Predictions of a model fitted to DFT for materials that may not exist.

We ran ML-DFT (r2SCAN) on MgZn2(AsO4)2 in P-1 and found that its Debye temperature θ_D is 419 K.

We ran ML-DFT (r2SCAN) on Ge14Si3Ti8 in No. 81 and found that its Debye temperature θ_D is 512 K.